Machine-learning estimates for known or invented materials (not first-principles results)

With ML-r2SCAN, we obtain for YTe₂Se₆ in P4bm a density of 5.1 g cm⁻³.

Calculations on Rb₄KMg₃F₁₂ in R3 with ML-r2SCAN yield a density of 3.6 g cm⁻³.